ML-r2SCAN+rVV10 gives K<sub>2</sub>SnCl<sub>6</sub>(100) [Fm-3m] on GdTaO<sub>4</sub>(010) [P2/c] (remark: this method failed a lab check) a work of separation of 0.30 J/m².
ML-r2SCAN+rVV10 gives F-43m ZnTe(110) on Fm-3m Ag(100) (remark: this method failed a lab check) a work of separation of 0.97 J/m².
ML-r2SCAN+rVV10 gives Cmc21 SrBi2Ta2O9(100) on Amm2 La4O4Se3(110) (remark: this method failed a lab check) a work of separation of 1.33 J/m².
ML-r2SCAN+rVV10 gives Nb<sub>5</sub>Se<sub>4</sub>(110) [I4/m] on BaNb<sub>2</sub>O<sub>6</sub>(010) [C222<sub>1</sub>] (remark: this method failed a lab check) a work of separation of 0.81 J/m².
ML-r2SCAN+rVV10 gives P4/mmm CoPt(001) on Fm-3m HfO2(110) (remark: this method failed a lab check) a work of separation of 1.97 J/m².
ML-r2SCAN+rVV10 predicts that TaS<sub>2</sub>(0001) [P6<sub>3</sub>/mmc] on Al<sub>2</sub>O<sub>3</sub>(0001) [R-3c] (remark: this method failed a lab check) has a work of separation of 0.54 J/m².
ML-r2SCAN+rVV10 predicts that Ba<sub>2</sub>ZnAs<sub>2</sub>(110) [Ibam] on Th(100) [Fm-3m] (remark: this method failed a lab check) has a work of separation of 1.10 J/m².
ML-r2SCAN+rVV10 gives Ta<sub>3</sub>Al<sub>2</sub>C(100) [P4<sub>1</sub>32] on NbIr(101) [P4/mmm] (remark: this method failed a lab check) a work of separation of 4.47 J/m².
ML-r2SCAN+rVV10 predicts that P-3m1 SrMg2Sb2(0001) on F-43m AlSb(110) (remark: this method failed a lab check) has a work of separation of 0.64 J/m².
ML-r2SCAN+rVV10 gives TeO<sub>2</sub>(110) [P4<sub>1</sub>2<sub>1</sub>2] on CaTe(100) [Fm-3m] (remark: this method failed a lab check) a work of separation of 0.59 J/m².
ML-r2SCAN+rVV10 gives LiF(100) [Fm-3m] on KAuO<sub>2</sub>(011) [Pmmm] (remark: this method failed a lab check) a work of separation of 0.34 J/m².
ML-r2SCAN+rVV10 predicts that TaB<sub>2</sub>(10-12) [P6/mmm] on V<sub>2</sub>AlC(0001) [P6<sub>3</sub>/mmc] (remark: this method failed a lab check) has a work of separation of 5.10 J/m².
ML-r2SCAN+rVV10 predicts that TiW(100) [Fd-3m] [bcc (100)] on CaMg<sub>2</sub>Sb<sub>2</sub>(0001) [P-3m1], coincidence cell 2 (remark: this method failed a lab check) has a work of separation of 1.90 J/m².
ML-r2SCAN+rVV10 predicts that ZrSi<sub>2</sub>(001) [Cmcm] on CaWO<sub>4</sub>(001) [I4<sub>1</sub>/a] (remark: this method failed a lab check) has a work of separation of 0.74 J/m².
ML-r2SCAN+rVV10 predicts that Fm-3m SrO(100) on P42/nmc Nb4O5(201) (remark: this method failed a lab check) has a work of separation of 1.28 J/m².
ML-r2SCAN+rVV10 predicts that MoS<sub>2</sub>(0001) [P6<sub>3</sub>/mmc] on As<sub>2</sub>O<sub>5</sub>(100) [P2<sub>1</sub>2<sub>1</sub>2<sub>1</sub>] (remark: this method failed a lab check) has a work of separation of 0.30 J/m².